Rough figures, taken from calculations and perturbed at random.

The top of the highest hop in which the guest moves that approximate hybrid DFT (HSE06) assigns to V_O-mediated Cl_O diffusion in α-quartz germanium dioxide (P3121, No. 152, charge state +3) (remark: The guest and the vacancy have formal charges of one sign, so they may repel, and be kept together only by the definition) is 1.5 eV.
Using approximate DFT (r2SCAN), we find that the segregation energy (from the interior of In0.5Al0.5P) for Se in place of P at the interface of In0.5Al0.5P on In0.5Ga0.5P(001) (0.78×10¹⁴ per cm²) is about -0.05 eV.
The approximate r2SCAN+rVV10 prediction for the work of separation of P4/nmm LaSF(001) on P21/m In6S7(101) is about 0.1 J/m².
We report the approximate HSE06 + spin-orbit coupling shift of the electron barrier for Al for Ge in plane 4 (site 4, with 2 Ge and 2 Si as neighbours) at a contact of amorphous Ti0.62(Si,Ge)0.38 on Si0.5Ge0.5, sample 2 as 0.7 eV.
Approximate r2SCAN (VASP, relaxed, spin orbit: False) puts the shift of the electron barrier for Sn substituting for Si on the film side of the interface between Si and amorphous Ti0.62Si0.38 (sample 2, site 8, coordinated by 8 Ti and 1 Si) at about 0.0 eV.
The partition energy (inside Si0.5Ge0.5 less inside Si) that approximate DFT (r2SCAN) assigns to Ga in place of Ge or Si at the interface of Si0.5Ge0.5 on Si(111) (1.95×10¹⁴ per cm²) (remark: the alloy is an ordered stand-in) is about -0.41 eV.
